Task: estimate the ML-r2SCAN+rVV10 result for YGe₃ (010) on top of cadmium chloride (0001) (remark: this method failed a lab check).
Answer: ideal work of separation 0.97 J/m²

Q: What does ML-r2SCAN+rVV10 give for trigonal lanthanum oxide (0001) on top of tin telluride (111) (remark: this method failed a lab check)?
A: The ideal work of separation is 0.43 J/m².

Q: What does ML-r2SCAN+rVV10 give for niobium triselenide (001) on top of tellurium dioxide (101) (remark: this method failed a lab check)?
A: The ideal work of separation is 0.32 J/m².

Q: What does ML-r2SCAN+rVV10 give for CaCd₂As₂ (0001) on top of c-BN (100) (remark: this method failed a lab check)?
A: The ideal work of separation is 1.10 J/m².